Properties predicted by machine learning for possibly hypothetical materials (not simulated directly)

formula & space group & functional & result \\
\hline
CaGe$_{2}$InS$_{4}$ & #156 & ML-r²SCAN & permittivity at 633 nm (ε2) 3 \\
Li2MgSi & P-43m & ML-r²SCAN & gap slope with pressure -12 meV/GPa \\